ML-r²SCAN gives AsC2Ho4 [Cmcm] an imaginary dielectric function ε_2 (interband only) at 2 eV of 12.
ML-r²SCAN predicts that O3PtSc12Se3Sn2 [P-3m1] has an imaginary dielectric function ε_2 (interband only) at 2 eV of 13.
ML-r²SCAN gives PtS2SeY4 [Pc] an imaginary dielectric function ε_2 (interband only) at 2 eV of 5.9.
ML-r²SCAN gives Ag4GaSc2Si [Amm2] an imaginary dielectric function ε_2 (interband only) at 2 eV of 20.
ML-r²SCAN predicts that AsCTi2 [R3m] has an imaginary dielectric function ε_2 (interband only) at 2 eV of 18.
ML-r²SCAN predicts that Mg5Y [P-62m] has an imaginary dielectric function ε_2 (interband only) at 2 eV of 17.
ML-r²SCAN predicts that CoGe2Pt [P21/m] has an imaginary dielectric function ε_2 (interband only) at 2 eV of 22.
ML-r²SCAN gives CaIr4 [I4/mmm] an imaginary dielectric function ε_2 (interband only) at 2 eV of 30.
ML-r²SCAN gives AgBa8Rh2 [C2/m] an imaginary dielectric function ε_2 (interband only) at 2 eV of 12.
ML-r²SCAN gives OsB2 [P63/mmc] an imaginary dielectric function ε_2 (interband only) at 2 eV of 15.
ML-r²SCAN gives Hf2MoN4Zr [P2/m] an imaginary dielectric function ε_2 (interband only) at 2 eV of 13.
ML-r²SCAN predicts that ordered Zr12.5Ti1.5Zn6Pt3 [Pmm2] has an imaginary dielectric function ε_2 (interband only) at 2 eV of 23.
ML-r²SCAN gives ordered SrYAl0.5Ga1.5 [R-3m] an imaginary dielectric function ε_2 (interband only) at 2 eV of 23.
ML-r²SCAN predicts that Ag2CuY6 [P-62m] has an imaginary dielectric function ε_2 (interband only) at 2 eV of 13.
ML-r²SCAN gives La8Rh3Ru [C222] an imaginary dielectric function ε_2 (interband only) at 2 eV of 17.
ML-r²SCAN predicts that Al2HfMg [P21/c] has an imaginary dielectric function ε_2 (interband only) at 2 eV of 25.
ML-r²SCAN gives C2GaMnV4 [P-6m2] an imaginary dielectric function ε_2 (interband only) at 2 eV of 24.
ML-r²SCAN gives CuGa2La5Sc3Sn11 [P-3m1] an imaginary dielectric function ε_2 (interband only) at 2 eV of 21.
ML-r²SCAN predicts that Bi8CaRh4 [I4/mmm] has an imaginary dielectric function ε_2 (interband only) at 2 eV of 22.
ML-r²SCAN predicts that La4PdS2Se [P2/m] has an imaginary dielectric function ε_2 (interband only) at 2 eV of 4.1.
ML-r²SCAN predicts that YNiZn11 [C2/m] has an imaginary dielectric function ε_2 (interband only) at 2 eV of 21.
ML-r²SCAN gives ordered Y4Sn0.5Ge2.5 [I-4] an imaginary dielectric function ε_2 (interband only) at 2 eV of 17.
ML-r²SCAN predicts that In2IrPd [P4/mmm] has an imaginary dielectric function ε_2 (interband only) at 2 eV of 11.
ML-r2SCAN+rVV10 predicts that Sb2SrZn [Pnma] has an imaginary dielectric function ε_2 (interband only) at 2 eV of 10.
ML-r²SCAN predicts that AlGa2MoNiSn4Zr4 [Cm] has an imaginary dielectric function ε_2 (interband only) at 2 eV of 22.
ML-r²SCAN predicts that Ga4MoNi5 [P-62m] has an imaginary dielectric function ε_2 (interband only) at 2 eV of 16.
ML-r²SCAN gives Ga5RhSc3 [P-62m] an imaginary dielectric function ε_2 (interband only) at 2 eV of 22.
ML-r²SCAN predicts that GaHfZn [P63/mmc] has an imaginary dielectric function ε_2 (interband only) at 2 eV of 18.
ML-r²SCAN predicts that Cr9NiPd7V [I41md] has an imaginary dielectric function ε_2 (interband only) at 2 eV of 22.
ML-r²SCAN gives HfCu5Ge [P4/mmm] an imaginary dielectric function ε_2 (interband only) at 2 eV of 17.
ML-r²SCAN gives CaPd4Sb [C2/m] an imaginary dielectric function ε_2 (interband only) at 2 eV of 13.
ML-r²SCAN gives Ga2HfPt4Sc [P-6m2] an imaginary dielectric function ε_2 (interband only) at 2 eV of 11.